Surrogate-model predictions

ML-predicted r2SCAN+rVV10 predicts that P63/mcm Y5Ge3(0001) on R-3m Sb2Te3(0001) (remark: this method failed a lab check: work of separation) has an ideal work of separation (W_sep) of 2.2 J m⁻².
ML-predicted r2SCAN+rVV10 gives P63/mmc VP(10-10) on I-43m Ca4Al6O13(100) (remark: this method failed a lab check: work of separation) an ideal work of separation (W_sep) of 0.75 J m⁻².
ML-predicted r2SCAN+rVV10 predicts that a Co (100) [Fm-3m]/Cu₂CdSnTe₄ (001) [I-42m] stack (remark: this method failed a lab check: work of separation) has an ideal work of separation (W_sep) of 1.95 J m⁻².
ML-predicted r2SCAN+rVV10 predicts that a Co₂Al₉ (001) [P2₁/c]/GeTe (100) [Fm-3m] stack (remark: this method failed a lab check: work of separation) has an ideal work of separation (W_sep) of 1.53 J m⁻².
ML-predicted r2SCAN+rVV10 gives a Li (110) [Im-3m]/Zr₃Te (101) [I-4] stack an ideal work of separation (W_sep) of 1.48 J m⁻².
ML-predicted r2SCAN+rVV10 predicts that a NbB (010) [Cmcm]/K₂PtS₂ (011) [Immm] stack (remark: this method failed a lab check: work of separation) has an ideal work of separation (W_sep) of 1.29 J m⁻².
ML-predicted r2SCAN+rVV10 gives a TlSbTe₂ (0001) [R-3m]/BN (0001) [P6₃/mmc] stack an ideal work of separation (W_sep) of 0.22 J m⁻².
ML-predicted r2SCAN+rVV10 predicts that a Ru (0001) [P6₃/mmc]/CsS (010) [Immm] stack (remark: this method failed a lab check: work of separation) has an ideal work of separation (W_sep) of 1.28 J m⁻².
ML-predicted r2SCAN+rVV10 gives a Cu₃NbS₄ (110) [P-43m]/AlGaN₂ (100) [Pmc2₁] [wurtzite (11-20)] stack an ideal work of separation (W_sep) of 0.95 J m⁻².
ML-predicted r2SCAN+rVV10 predicts that P63/mmc Hf2S(0001) on P6/mmm YSi2(11-20) has an ideal work of separation (W_sep) of 3.19 J m⁻².
ML-predicted r2SCAN+rVV10 predicts that Pnma LaYO3(100) on P4/nmm ThOS(001) has an ideal work of separation (W_sep) of 1.23 J m⁻².
ML-predicted r2SCAN+rVV10 gives R-3m Ca2AsI(10-14) on P21/m ZrS3(001) an ideal work of separation (W_sep) of 0.41 J m⁻².
ML-predicted r2SCAN+rVV10 gives Fm-3m CoO(100) on Fm-3m CaF2(110) an ideal work of separation (W_sep) of 0.67 J m⁻².
ML-predicted r2SCAN+rVV10 predicts that a BeS (111)A [F-43m]/CaZn₂As₂ (0001) [P-3m1] stack has an ideal work of separation (W_sep) of 0.6 J m⁻².
ML-predicted r2SCAN+rVV10 predicts that F-43m VFeSb(110) on Cmcm BaPdS2(110) has an ideal work of separation (W_sep) of 1.25 J m⁻².
ML-predicted r2SCAN+rVV10 predicts that a PbTiO₃ (100) [Pm-3m]/Cs₂S₃ (010) [Cmc2₁] stack has an ideal work of separation (W_sep) of 0.66 J m⁻².
ML-predicted r2SCAN+rVV10 gives Fm-3m TaC(100) on Immm K2PtS2(001) (remark: this method failed a lab check: work of separation) an ideal work of separation (W_sep) of 0.42 J m⁻².
ML-predicted r2SCAN+rVV10 gives a TiGa₃ (101) [I4/mmm]/TmIn₃ (110) [Pm-3m] stack an ideal work of separation (W_sep) of 2.22 J m⁻².
ML-predicted r2SCAN+rVV10 predicts that P3121 IrGe4(10-11) on P42/mnm ZnF2(100) (remark: this method failed a lab check: work of separation) has an ideal work of separation (W_sep) of 0.48 J m⁻².
ML-predicted r2SCAN+rVV10 predicts that Al (001) in contact with Ga-terminated Ti₂GaC (0001) (remark: this method has passed no lab check, and failed one on pairs that react) has a separation work of 2.2 J m⁻².
ML-predicted r2SCAN+rVV10 predicts that an Ac (110) [Fm-3m]/Zr₃AlN (010) [Cmcm] stack has an ideal work of separation (W_sep) of 2.1 J m⁻².
ML-predicted r2SCAN+rVV10 gives a Li₂AgSb (110) [F-43m]/Ca₃SnO (110) [Pm-3m] stack an ideal work of separation (W_sep) of 1.1 J m⁻².
ML-predicted r2SCAN+rVV10 predicts that a TiC (100) [Fm-3m]/LiAlSi (100) [F-43m] stack (remark: this method failed a lab check: work of separation) has an ideal work of separation (W_sep) of 2.33 J m⁻².
ML-predicted r2SCAN+rVV10 gives a MgCu₂ (110) [Fd-3m]/BaSnO₃ (110) [Pm-3m] stack (remark: this method failed a lab check: work of separation) an ideal work of separation (W_sep) of 2.12 J m⁻².